* Mn4SiMo4Pd3Rh4 (space group R3), Si and Rh on each other's sites, charge: 0: ML-r2SCAN energy to exchange two nearby atoms 0.6 eV
* Ca2P2Te6 (space group P2_1/c), P_Te–Te_P double antisite, charge: 0: ML-r2SCAN energy to exchange two nearby atoms 2.2 eV
* SnRh3 (space group Pm-3m), Rh_Sn–Sn_Rh double antisite, charge: 0: ML-r2SCAN energy to exchange two nearby atoms 1.6 eV
* YDy2K3Te6 (space group C2/m), Dy_Y–Y_Dy double antisite, charge: 0: ML-r2SCAN+rVV10 energy to exchange two nearby atoms 0.0 eV
* TaGa2O3 (space group P2_1/c), Ga_Ta–Ta_Ga double antisite, charge: 0: ML-r2SCAN energy to exchange two nearby atoms 3.1 eV
* In4C (space group P-3), C_In–In_C double antisite, charge: 0: ML-r2SCAN energy to exchange two nearby atoms 3.3 eV
* ZnMgBaF6 (space group P-31c), Mg_Zn–Zn_Mg double antisite, charge: 0: ML-r2SCAN energy to exchange two nearby atoms -0.2 eV
* GaBeCs3Te4 (space group P2_1), Cs_Ga–Ga_Cs double antisite, charge: 0: ML-r2SCAN+rVV10 energy to exchange two nearby atoms 2.7 eV
* Pb2Y2O7 (space group Fd-3m), Pb_Y–Y_Pb double antisite, charge: 0: ML-r2SCAN energy to exchange two nearby atoms 1.7 eV
* PtTa2Se5 (space group Cmcm), Pt_Ta–Ta_Pt double antisite, charge: 0: ML-r2SCAN+rVV10 energy to exchange two nearby atoms 3.0 eV
* AlCr4W (space group F-43m), W_Al–Al_W double antisite, charge: 0: ML-r2SCAN energy to exchange two nearby atoms 1.3 eV
* CoFeLa2 (space group R3m), Co_La–La_Co double antisite, charge: 0: ML-r2SCAN energy to exchange two nearby atoms 3.4 eV
* Mg3WO6 (space group P21/c), Mg and W on each other's sites, charge: 0: ML-r2SCAN energy to exchange two nearby atoms 3.2 eV
* Rh2WAl (space group Fm-3m), Al and W on each other's sites, charge: 0: ML-r2SCAN energy to exchange two nearby atoms 0.1 eV
* Cu2Al2GeS3 (space group C2), Cu and Al on each other's sites, charge: 0: ML-r2SCAN energy to exchange two nearby atoms 1.2 eV
* Al3Hf5C (space group P6_3/mcm), Al_Hf–Hf_Al double antisite, charge: 0: ML-r2SCAN energy to exchange two nearby atoms 1.8 eV
* Ga3Al6Y2LaC9 (space group P3_121), C_Y–Y_C double antisite, charge: 0: ML-r2SCAN energy to exchange two nearby atoms 8.2 eV
* CdZnS2 (space group R3m), Cd_Zn–Zn_Cd double antisite, charge: 0: ML-r2SCAN energy to exchange two nearby atoms -0.1 eV
* MnZr6S2 (space group P-62m), S_Zr–Zr_S double antisite, charge: 0: ML-r2SCAN energy to exchange two nearby atoms 2.9 eV
* VNbLaSrO6 (space group P2_1), Sr_La–La_Sr double antisite, charge: 0: ML-r2SCAN energy to exchange two nearby atoms 0.4 eV
* IrV2YO4 (space group P-1), Ir_Y–Y_Ir double antisite, charge: 0: ML-r2SCAN energy to exchange two nearby atoms 3.9 eV
* WFeBa2O6 (space group P2_1/c), Ba_Fe–Fe_Ba double antisite, charge: 0: ML-r2SCAN+U energy to exchange two nearby atoms 3.5 eV
* Mg2As2O7 (space group P-1), Mg and As on each other's sites, charge: 0: ML-r2SCAN energy to exchange two nearby atoms 3.9 eV
* Ni3Sr3Si2 (space group Pnma), Ni_Si–Si_Ni double antisite, charge: 0: ML-r2SCAN energy to exchange two nearby atoms 1.5 eV